The numbers that follow are not calculations or measurements: all are machine-learned estimates of what the specified method would give. Some random noise has been added.

The predicted relaxed separation work for the Nb(110)-on-polar orthorhombic hafnia-type HfO2(210) interface carrying B at 6.1 atoms per nm² (remark: this method failed a lab check: a work of adhesion's change between two substrates), using surrogate r2SCAN+rVV10, is 1.9 J/m².
Note on an interface holding 9.4e14 atoms/cm² of F between Sb(0001) and Pd2Si(11-21) (Fe2P structure) (remark: this method has passed no lab check, and failed one on pairs that react): work of separation after relaxation with surrogate r2SCAN+rVV10 is about 0.19 J/m².
The relaxed separation energy per unit area for Re(0001) on wurtzite-type ZnO(10-10) with 1.4e15 atoms/cm² of O between them (remark: not checked against measurements), according to surrogate r2SCAN, is about 0.4 J/m².
Turning to the Ta(110)/TiN(110) (rock salt structure) interface after the addition of Si impurities at 6.8e14 cm⁻² (remark: not checked against measurements), the surrogate r2SCAN work of separation after relaxation amounts to 2.8 J/m2.
The relaxed separation energy per unit area for the Ru(0001)/YF3(001) (β-YF3 structure) boundary decorated with a sheet density of 1.3e15 Cl atoms per cm² (remark: not checked against measurements), according to surrogate r2SCAN, is about 0.24 J/m2.
